Surrogate-model predictions

an α2-Ti3Al(0001)/SiO2(101) (I-42d) junction was studied in estimated r²SCAN+rVV10 (remark: this method failed a lab check: work of separation), where its interface separation energy equals 2.8 J/m².
a 413 MAX phase AlTi4N3(0001)/hexagonal SrAs(10-10) junction was studied in estimated r²SCAN+rVV10 (remark: this method failed a lab check: work of separation), where its interface separation energy equals 2.5 J/m².
a MAX-phase Ti2GaN(0001)/zinc-blende BeTe(111)A junction was studied in estimated r²SCAN+rVV10 (remark: this method failed a lab check: work of separation), where its interface separation energy equals 2.5 J/m².
a hexagonal Zr(0001)/defect chalcopyrite ZnIn2Se4(001) junction was studied in estimated r²SCAN+rVV10 (remark: this method failed a lab check: work of separation), where its interface separation energy equals 3 J/m².
a fcc Pt(100)/cubic Li2Te(111) junction was studied in estimated r²SCAN+rVV10 (remark: this method failed a lab check: work of separation), where its interface separation energy equals 1.5 J/m².
Immm Nb3B4(101) on Pm-3m PdCu3(110) was studied in estimated r²SCAN+rVV10, where its interface separation energy equals 4.2 J/m².
Within estimated r²SCAN+rVV10, a tetragonal Hf3Te2(001)/cubic CaS(100) junction (remark: this method failed a lab check: work of separation) is found to have an interface separation energy of 0.3 J/m².
Within estimated r²SCAN+rVV10, P-3m1 CaI2(0001) on Pnma Sn2S3(001) is found to have an interface separation energy of 0.2 J/m².
P63/mmc Hf(10-11) on P63/mmc Er(0001) was studied in estimated r²SCAN+rVV10, where its interface separation energy equals 3 J/m².
a tetragonal Pd4Se(100)/cubic TiIr3(100) junction was studied in estimated r²SCAN+rVV10, where its interface separation energy equals 5.2 J/m².
an orthorhombic SrNbO3(100)/cubic RhSi(110) junction was studied in estimated r²SCAN+rVV10, where its interface separation energy equals 2.3 J/m².
a D022 NbGa3(101)/tetragonal SnO(001) junction was studied in estimated r²SCAN+rVV10 (remark: this method failed a lab check: work of separation), where its interface separation energy equals 1 J/m².